Calculated results with some random noise added

Task: estimate the approximate HSE result for a Si-on-C antisite paired with a Mg substitutional on Si in 4H-silicon carbide (space group P6$_3$mc).
Answer: E$_b$ (neutral pair from neutral constituents, isolated defects minus complex) 1.78 eV

Task: estimate the approximate HSE result for Li at an interstitial site paired with a Sr substitutional on Hf in monoclinic hafnia (space group P2$_1$/c).
Answer: E$_b$ (E$_F$ = E$_v$ + E$_g$/2, isolated defects minus complex) 0.98 eV

Task: estimate the approximate HSE result for H at an interstitial site paired with the O vacancy in tetragonal STO (remark: sensitive to the host's soft mode; the perfect host can distort, which the reference lacks).
Answer: E$_b$ (V$_\text{O}^{••}$ + H$_\text{i}^{•}$ ⇌ (V$_\text{O}$–H$_\text{i}$)$^{•••}$, isolated defects minus complex) -0.24 eV

Task: estimate the approximate HSE result for a Nb substitutional on Mo paired with a C substitutional on S in 2H-molybdenum disulphide (space group P6$_3$/mmc).
Answer: E$_b$ (E$_F$ = E$_v$ + E$_g$/2, isolated defects minus complex) -0.32 eV